Estimated by a model fitted to DFT

compound; theory; remark; work of separation [J/m²]
Fm-3m ScSe(100) on Fd-3m Ge(100); surrogate r²SCAN+rVV10; this method failed a lab check: work of separation; 1.67
YP (100)/TaMoN (001); surrogate r²SCAN+rVV10; -; 1.23
Mo₃Ga (110)/Al (100); surrogate r²SCAN+rVV10; -; 4.61
YGe₃ (021)/ZrS (001); surrogate r²SCAN+rVV10; -; 0.76
InAs (100)/Ba₂ZrO₄ (001); surrogate r²SCAN+rVV10; -; 0.92
Ta (110)/PdGe (101); surrogate r²SCAN+rVV10; -; 3.99
F-43m ZnSe(100) on Pm-3m KTaO3(100); surrogate r²SCAN+rVV10; -; 0.77
Ga₂Se₃ (010)/ErNiSb (110); surrogate r²SCAN+rVV10; -; 1.36